# Properties predicted by machine learning

[ML-r2SCAN+rVV10] amorphous Ga–Sb–Te–Se (36 at.% Ga, 12 at.% Sb, 32 at.% Te and 20 at.% Se) (remark: a learned potential made the glass): CN_avg = 3.2
[ML-r2SCAN+U] La2MnSn2O8 in C2/m, monoclinic, T = 300 K: specific-heat-weighted anharmonic phonon linewidth in percent of frequency = 2.33
[ML-r²SCAN] Na3Sr5VS2O6 in P-1, triclinic: elastic constant C11 = 116 GPa
[ML-r²SCAN] Co2VNi in Fm-3m, cubic, neutral Va_Co, Co-rich growth conditions: change in net magnetic moment = -0.80 Bohr magnetons
[ML-r2SCAN+rVV10] Tm5Bi3 in Pnma, orthorhombic: interband ε2 at 0.75 eV = 30.1
[ML-r²SCAN] La2Li7Ga3 in P2/m: elastic constant C33 = 71 GPa
[ML-r2SCAN+rVV10 and r2SCAN] Hg5Zn7S12 in C2: largest shear piezoelectric strain coefficient = 11.7 pC/N
[ML-r²SCAN] CaGd2Y2Hf3O13 in R3: largest squared thickness coupling factor = 1.11 %
[ML-r²SCAN] LaTh3Co2Sn6Ge2Sb6 in P2/m: elastic modulus = 110 GPa
[ML-r²SCAN] Ca15La5Cr3B4Ir3 in R3m, rhombohedral: reflectivity for light of wavelength 550 nm = 51.5 %
[ML-r²SCAN] Na3WS3N in Pmn21, orthorhombic: r2SCAN gap without SOC = 2.91 eV
[ML-r²SCAN] Sr3Y4Al8Cu3Ni2 in R3m, rhombohedral: spin polarization of the density of states at the Fermi level = 5 %
[ML-r2SCAN with HSE06 band edges] SrGa2Ge2O8 in C2/c, Ga on Sr's site, in the growth that favours it most (remark: further charges may be stable): energy of formation for net charge +1 with the electron chemical potential at the VBM = -0.05 eV
[ML-r2SCAN+SOC] Sr7ZnNi4O12 in R3m, rhombohedral: r²SCAN bandgap including SOC = 2.04 eV
[ML-r2SCAN+SOC] RhI3 in C2/m: spin-splitting parameter α of the conduction band = 0.0000 eV Å
[ML-r2SCAN+rVV10 shifted to the HSE06 gap] SbBiSe3 in C2/m, monoclinic: estimated optical absorption onset relative to Eg = 0.324 eV
[ML-r²SCAN] LaScO2 in R-3m, rhombohedral: elastic constant C11 = 201 GPa
[ML-r²SCAN] LaGaN2 in P3121, trigonal, T = 300 K: wave-like tunneling share of κL in percent = 6.7
[ML-r²SCAN] MgBa6Si4 in P-6m2, hexagonal: elastic constant C12 = 18 GPa
[ML-r2SCAN+rVV10] LaYGeS in R3m, rhombohedral: transverse sound velocity = 2.87 km s⁻¹
[ML-r2SCAN+SOC] K2(SH)Br in P21/m, monoclinic: spin-splitting energy ΔE (VB) = 0.00 meV
[ML-r2SCAN+rVV10] Sc2Sb2AsIr4O17 in Pnc2, orthorhombic: saturation magnetization = 0.008 T
[ML-r²SCAN] ScAuAs in P-62m, hexagonal: Debye temperature TD = 248 K
[ML-r2SCAN+rVV10 shifted to the HSE06 gap] Ba3In2As4 in Pnnm, orthorhombic: birefringence Δn at 589 nm = 0.31
[ML-r2SCAN+rVV10] Ge4H4I6Ga2N2 in P21/c: DOS effective mass m*_DOS (holes) = 2.41 m_e
[ML-r²SCAN] ScPd2InGa2 in P-3m1, trigonal: lowest free-carrier plasma energy = 5.32 eV
[ML-r²SCAN] MgTa3Ru4 in I4/mmm: DOS(EF) (with SOC) = 0.412 per eV per atom
[ML-r²SCAN] CoNi8Cu2 in C2/m: absorption cross section per unit volume of a small sphere in water from 700 to 1350 nm = 3.27 μm²/μm³
[ML-r2SCAN+rVV10 with HSE06 band edges] CaMg2Sb2(10-11) (P-3m1) on a BeSe(100) (F-43m) substrate: ΔEc (CaMg2Sb2 relative to BeSe) = -0.93 eV
[ML-r²SCAN] LaMg3NbReN7 in C2/c, monoclinic: Debye temperature TD = 424 K
[ML-r2SCAN+rVV10] Ag2SiS3(001) (P21/c)/BaTiO3(100) (Amm2) stack: interfacial dipole = 0.51 eV
[ML-r²SCAN] Na4GeO3 in Cc, monoclinic: absolute infrared intensity of the most intense band = 518 km/mol